Machine-learning estimates, not calculations

## Cmcm ZrSi(010) deposited on P6/mmm HfB2(11-20)
ML-r²SCAN+rVV10 results
work of separation (WoS): 3.42 J/m2

## R-3m Ba3V2O8(01-12) on P21/c Ca3WO6(10-1)
ML-r²SCAN+rVV10 results
work of separation (WoS): 1.29 J/m2